# Output of a DFT surrogate for possibly hypothetical materials (not calculations)

ML-r2SCAN+rVV10 run on As₆Se₉Y₄Zn₁₂ (space group #5) finished: S-wave velocity V_S = 2.45 km s⁻¹
ML-r²SCAN run on MgRu₂Zr (space group #225) finished: S-wave velocity V_S = 2.86 km s⁻¹
ML-r²SCAN run on Al₁₂Ho₄Pd (space group #229) finished: S-wave velocity V_S = 3.56 km s⁻¹
ML-r²SCAN run on AuSn₃Sr₂ (space group #8) finished: S-wave velocity V_S = 1.53 km s⁻¹
ML-r²SCAN run on Co₉Sn₂Zr (space group #123) finished: S-wave velocity V_S = 2.72 km s⁻¹
ML-r2SCAN+U run on Cr₄MgMn₂O₁₄ (space group #1) finished: S-wave velocity V_S = 3.61 km s⁻¹
ML-r2SCAN+rVV10 run on Ge10H8I2N2Pb (space group P-1) finished: S-wave velocity V_S = 1.46 km s⁻¹
ML-r2SCAN+rVV10 run on BiS₄Y₅ (space group #12) finished: S-wave velocity V_S = 2.89 km s⁻¹
ML-r²SCAN run on BiCuO₁₀P₃Y₂ (space group #1) finished: S-wave velocity V_S = 2.56 km s⁻¹
ML-r²SCAN run on Ge₂MnYb (space group #63) finished: S-wave velocity V_S = 2.25 km s⁻¹
ML-r²SCAN run on Mo₄PdZn (space group #123) finished: S-wave velocity V_S = 3.06 km s⁻¹
ML-r²SCAN run on BaNPdSi (space group #129) finished: S-wave velocity V_S = 2.51 km s⁻¹
ML-r²SCAN run on Pd₂TaTi₅ (space group #115) finished: S-wave velocity V_S = 2.78 km s⁻¹
ML-r²SCAN run on In₃MgPd₂ (space group #227) finished: S-wave velocity V_S = 2.10 km s⁻¹
ML-r²SCAN run on Bi₄GeSnTm₁₂ (space group #41) finished: S-wave velocity V_S = 1.92 km s⁻¹
ML-r²SCAN run on AsBaGaIr₂ (space group #107) finished: S-wave velocity V_S = 2.17 km s⁻¹
ML-r²SCAN run on In₄Sn₅Y (space group #123) finished: S-wave velocity V_S = 1.105 km s⁻¹
ML-r2SCAN+U run on MgMn2(B2O7)2 (space group P1) finished: S-wave velocity V_S = 3.22 km s⁻¹
ML-r²SCAN run on In₄Ir₉Sr₃Zn₂ (space group #107) finished: S-wave velocity V_S = 1.94 km s⁻¹
ML-r2SCAN+U run on ErCrO4 (space group I41/a) finished: S-wave velocity V_S = 3.07 km s⁻¹
ML-r²SCAN run on BS₄ScSr (space group #11) finished: S-wave velocity V_S = 2.96 km s⁻¹
ML-r2SCAN+rVV10 run on Ge₂PtS₆ (space group #146) finished: S-wave velocity V_S = 2.17 km s⁻¹
ML-r²SCAN run on AsDy₃O₃ (space group #12) finished: S-wave velocity V_S = 2.40 km s⁻¹
ML-r²SCAN run on Ca6Zn6Fe2CoNi3 (space group C2/m) finished: S-wave velocity V_S = 2.42 km s⁻¹
ML-r²SCAN run on Cr2AuSi2 (space group P4/mbm) finished: S-wave velocity V_S = 3.04 km s⁻¹
ML-r²SCAN run on Nb₂SnTe₄ (space group #12) finished: S-wave velocity V_S = 1.95 km s⁻¹
ML-r²SCAN run on CaMg2ZrHN3 (space group P-42m) finished: S-wave velocity V_S = 4.57 km s⁻¹
ML-r²SCAN run on Ba10Ge2Pb3 (space group Pnma) finished: S-wave velocity V_S = 1.48 km s⁻¹
ML-r2SCAN+rVV10 run on BaNd₆Te₁₀ (space group #166) finished: S-wave velocity V_S = 1.68 km s⁻¹
ML-r²SCAN run on Ba₃Be₄PPd₁₂Sn₂ (space group #123) finished: S-wave velocity V_S = 1.88 km s⁻¹
ML-r²SCAN run on Hf3Ru3PtP2 (space group P-62m) finished: S-wave velocity V_S = 2.86 km s⁻¹
ML-r²SCAN run on Au₄Cu₂Pt₃Ta₃ (space group #65) finished: S-wave velocity V_S = 1.91 km s⁻¹